| Compound | Space group | Method | Predicted band gap with spin-orbit coupling [eV] |
|---|---|---|---|
| ZnBeAlPN<sub>4</sub> | I-4, tetragonal | ML-r2SCAN | 3.97 |